# Properties predicted by machine learning for possibly hypothetical materials

With ML-DFT-r2SCAN, we obtain for Mg5I2O12 (R-3, no. 148) a high-frequency dielectric constant ε_∞ of 3.25.
Calculations on Ca4Gd4Ag2Te2O15 (Pbam, no. 55) with ML-DFT-r2SCAN yield a r2SCAN-calculated ε_inf of 4.32.
Calculations on Ca3Pr(CN2)2F5 (Cm) with ML-DFT-r2SCAN yield a r2SCAN-calculated ε_inf of 3.03.
With ML-DFT-r2SCAN, we obtain for KNbO3 (P2_1/c, no. 14) a high-frequency dielectric constant ε_∞ of 3.60.
With ML-DFT-r2SCAN, we obtain for LiB3O5 (Pna2_1, no. 33) a r2SCAN-calculated ε_inf of 2.56.
With ML-DFT-HSE06, we obtain for Ca5ZnO6 (C2/m, no. 12) a high-frequency dielectric constant ε_∞ of 3.58.
With ML-DFT-r2SCAN, we obtain for TlBa3US6 (R-3c) a high-frequency dielectric constant ε_∞ of 5.78.
With ML-DFT-r2SCAN, we obtain for RaAg2GeF8 (P2/m, no. 10) a high-frequency dielectric constant ε_∞ of 2.48.
With ML-PBE0, we obtain for C13H19NO (P-1, no. 2) a high-frequency dielectric constant ε_∞ of 2.54.
With ML-r2SCANh, we obtain for La14Si12O45 (P312, no. 149) a high-frequency dielectric constant ε_∞ of 3.28.
Calculations on YOF (P4122) with ML-DFT-r2SCAN yield a r2SCAN-calculated ε_inf of 3.14.
Calculations on Pr2Mn2O3Se2 (I4/mmm) with ML-r2SCANh yield a high-frequency dielectric constant ε_∞ of 5.86.
With ML-DFT-HSE06, we obtain for Na3LiMn2F10 (C2/c, no. 15) a high-frequency dielectric constant ε_∞ of 2.10.
With ML-DFT-r2SCAN, we obtain for BeCd3Hg2Te4Se2 (P-4, no. 81) a r2SCAN-calculated ε_inf of 8.9.
Calculations on ordered In0.25Ga0.75Se (P6_3mc, no. 186) with ML-DFT-r2SCAN yield a r2SCAN-calculated ε_inf of 6.94.
Calculations on MgSe (P6_3mc, no. 186) with ML-DFT-r2SCAN yield a r2SCAN-calculated ε_inf of 4.23.
With ML-DFT-r2SCAN, we obtain for Pb2Te3 (C2/c, no. 15) a r2SCAN-calculated ε_inf of 19.7.
Calculations on ordered Cs2Te1.5S1.5 (P1, no. 1) with ML-r2SCAN and r2SCAN+rVV10 yield a high-frequency dielectric constant ε_∞ of 5.40.
Calculations on Ga8SiGeO16 (C2/c, no. 15) with ML-DFT-r2SCAN yield a high-frequency dielectric constant ε_∞ of 3.56.
Calculations on LiTl2AlF6 (Fm-3m) with ML-DFT-r2SCAN yield a high-frequency dielectric constant ε_∞ of 3.07.
With ML-DFT-r2SCAN, we obtain for LiCdICl2 (P4/mbm, no. 127) a r2SCAN-calculated ε_inf of 3.80.
Calculations on Y2BeO4 (P2_1/c, no. 14) with ML-DFT-r2SCAN yield a high-frequency dielectric constant ε_∞ of 3.84.
With ML-DFT-r2SCAN, we obtain for BaGeP2 (P4_12_12, no. 92) a r2SCAN-calculated ε_inf of 9.1.
Calculations on TiPdF8 (P2_1/m, no. 11) with ML-r2SCAN+rVV10 and HSE06 yield a high-frequency dielectric constant ε_∞ of 2.98.